Surrogate-model predictions

ML-r2SCAN predicts that Au in interstitial configuration [-1] in zinc-blende AlAs has a kinetic barrier to long-range diffusion of 0.69 eV.